At the ML-r²SCAN level, a neutral O vacancy (VO) in BaAs₂O₆ (P2₁2₁2₁) (O-rich conditions) shows a formation energy E_f of 2.3 eV.
At the ML-r2SCAN+rVV10 with HSE06 band edges level, Pm-3m NdHg(110) on Pbam PbZrO3(001) (remark: this method failed a lab check; 4f levels left out) shows an n-type barrier height of 0.1 eV.
At the ML-r²SCAN level, the (031̄) face of Cu₁₃Ga₂ (P1̄) shows a work function Φ of 4.8 eV.
According to ML-r²SCAN, Pt₃Hf on an a-Al₂O₃ substrate, with 7 O/nm² at the interface (remark: a learned potential made the glass) has a work per unit area to separate the interface without relaxation of 3.1 J/m2.
According to ML-r²SCAN, a neutral Ca vacancy (VCa) in Ca₂AgAs₂ (C2/m) (Ca-rich conditions) has a formation energy E_f of 2.9 eV.
At the ML-r2SCAN+rVV10 level, BiGaS₃ (Pnma) shows an effective mass of electrons of 0.5 m_e.
At the ML model of the study of a defect (r2SCAN, against HSE06's band edges) level, Sn on the Sb site (SnSb) in BeSb₂ (C2/c) (remark: further charges may be stable) shows an E_form (mid-gap Fermi level, growth conditions favoring the defect) of 0.6 eV.
At the ML-r2SCAN with HSE06's shift level, a-Si₀.₉Nb₀.₀₅Ba₀.₀₃B₀.₀₂O₁.₀₁₃N₀.₆₄₈ (remark: a learned potential made the glass; this method failed a lab check) shows an estimated Eg (Tauc) of 3.9 eV.